A fitted model's guesses for possibly hypothetical materials (not calculations).

- MgH2 (#136), interstitial Mg diffusion, ion charge: 2, path: the easiest: ML-r2SCAN on a learned potential's paths migration energy ΔEm 0.41 eV
- SrTh2As3 (#71), interstitial Th diffusion, path: the easiest: ML-r2SCAN on a learned potential's paths migration energy ΔEm 1.09 eV
- Mg7Pb3O11 (#225), migration of the O vacancy, ion charge: -2, path: the easiest: ML-r2SCAN on a learned potential's paths migration energy ΔEm 1.22 eV
- Rh3Si (#223), interstitial Rh diffusion, path: the easiest: ML-r2SCAN on a learned potential's paths migration energy ΔEm 0.39 eV
- Cs4CeY5S11 (R-3m), Ce migration by the vacancy mechanism, charge: 2, path: the easiest: ML-r2SCAN+rVV10 on a learned potential's paths migration energy ΔEm 2.22 eV
- Sc4AlN4 (#139), migration of the N vacancy, path: the easiest: ML-r2SCAN on a learned potential's paths migration energy ΔEm 3.26 eV
- Ti2PtSi2 (#127), migration of the Pt vacancy, path: the easiest: ML-r2SCAN on a learned potential's paths migration energy ΔEm 2.72 eV
- AlPt (#123), interstitial Al diffusion, path: the easiest: ML-r2SCAN on a learned potential's paths migration energy ΔEm 0.50 eV
- EuMn2P2 (I4/mmm), Mn migration by the interstitial mechanism, path: the easiest: ML-r2SCAN on a learned potential's paths migration energy ΔEm 0.79 eV
- Al3O4F (#63), interstitial Al diffusion, ion charge: 2, path: the easiest: ML-r2SCAN on a learned potential's paths migration energy ΔEm 1.83 eV
- TiO (#187), migration of the O vacancy, path: the easiest: ML-r2SCAN on a learned potential's paths migration energy ΔEm 3.50 eV
- Al3Ir (#221), migration of the Al vacancy, path: the easiest: ML-r2SCAN on a learned potential's paths migration energy ΔEm 0.54 eV
- Mg3Ti2O7 (#63), migration of the O vacancy, ion charge: -2, path: the easiest: ML-HSE06 on a learned potential's paths migration energy ΔEm 0.69 eV
- AgNbP2Se6 (#1), interstitial Ag diffusion, ion charge: 1, path: the easiest: ML-HSE06 on a learned potential's paths migration energy ΔEm 0.42 eV
- La3FeSbS7 (P63), Fe migration by the vacancy mechanism, charge: 2, path: the easiest: ML-r2SCAN on a learned potential's paths migration energy ΔEm 0.77 eV
- BaSi2 (Pnma), Ba migration by the vacancy mechanism, path: the easiest: ML-r2SCAN on a learned potential's paths migration energy ΔEm 1.13 eV